Machine-learning estimates, not calculations

We ran ML-estimated DFT (r2SCAN) on S hopping between interstitial positions in tetragonal ZrO2 (P42/nmc) (q=-2) and found that its migration barrier is 1.31 eV. When Br hopping between interstitial positions in polar orthorhombic HfO2 (Pca21) (q=+3) is calculated with estimated DFT (r2SCAN), the migration barrier is 1.52 eV. We ran ML-estimated hybrid DFT (HSE06) on Ga_{Zr}–Ge_{Zr} in ordered Hf0.5Zr0.5O2 (Pc) (ordered alloy structure) and found that its binding energy (positive if they attract) (Ga_Zr(-1) + Ge_Zr(0) → Ga_Zr–Ge_Zr(-1)) is 0.3 eV. We ran ML-estimated hybrid DFT (HSE06) on the complex formed by O-site S and vanadium in an interstitial position in rutile (TiO2) (remark: shallow levels aren't counted) and found that its transition level above valence band (+1/0) is 3.01 eV.